Surrogate-model predictions

Calculations on Y on W's site next to interstitial F in tungstenite (WS2) (P63/mmc) with ML-HSE06 (remark: shallow levels aren't counted) yield a (-2/-3) level measured from the valence band maximum of 1.27 eV.

Calculations on the Ag_Ga-O_i pair in β-Ga2O3 (C2/m) with ML-predicted HSE06 yield a neutral complex dissociation energy of 1.18 eV.

With estimated HSE06, we obtain for the first-neighbour pair formed by the Co interstitial and W substituting for Ga in wurtzite GaN (remark: shallow levels aren't counted) a thermodynamic +5/+4 level above the valence band of 0.34 eV.

With surrogate HSE06, we obtain for substitutional Te on the Ge site and an interstitial Cu atom on neighbouring sites in germanium (remark: shallow levels aren't counted) an energy of the +3/+1 transition below the conduction band bottom of 0.29 eV.

With ML-r2SCAN, we obtain for interstitial B diffusion in AlN (P63mc) (wurtzite, charge +1) a migration barrier of 1.29 eV.

Calculations on a vacancy on the Se sublattice as a nearest neighbour of Be at a site normally held by W in bulk 2H-WSe2 with ML-estimated HSE06 yield an equilibrium binding energy at the valence band's top of 1.48 eV.

With ML-predicted HSE06, we obtain for Ge on the Al site next to La at an Al site in θ-Al2O3 (C2/m) (remark: shallow levels aren't counted) a +2/+1 thermodynamic level below the CBM of 6.38 eV.

Calculations on S substituting for N as a nearest neighbour of a single Na atom replacing B in bulk hexagonal BN with ML-predicted HSE06 (remark: shallow levels aren't counted) yield a ε(+1/0) above the valence band maximum of 1.35 eV.

With surrogate HSE06, we obtain for a complex of a germanium atom occupying a silicon site and a sodium interstitial in Si2N2O (Cmc21) (remark: shallow levels aren't counted) a transition level above valence band (+1/-1) of 4.15 eV.

With estimated r2SCAN, we obtain for Cl in interstitial configuration in the -1 charge state in MoS2 (bulk 2H) an activation energy for migration of 0.98 eV.

With estimated HSE06, we obtain for a missing O atom beside a Sn_Zr substitution in ZrSiO4 (I41/amd) a binding energy (positive if they attract) (Fermi level at the valence band's top) of 0.16 eV.

Calculations on the +2 state of Ta interstitial in LaAlO3 (R-3c) (rhombohedral) with ML-predicted HSE06 yield a migration barrier of 1.77 eV.

Calculations on the 1NN complex of one N atom in an interstitial position with Mn occupying one Hf site in ferroelectric orthorhombic HfO2 with ML-HSE06 (remark: shallow levels aren't counted) yield a transition level above valence band (+2/+1) of 1.76 eV.

Calculations on Fe on Ge's site next to interstitial K in quartz-type GeO2 with surrogate HSE06 (remark: shallow levels aren't counted) yield a ε(+2/+1) above the valence band maximum of 0.47 eV.

With ML-HSE06, we obtain for substitutional Al on the Si sublattice paired with Cu substituting for Si in diamond cubic Si a binding energy with the Fermi level at mid-gap of 0.72 eV.

With surrogate HSE06, we obtain for substitutional In on the Ti site as a nearest neighbour of F substituting for O in anatase TiO2 (I41/amd) a binding energy for all-neutral constituents of 3.05 eV.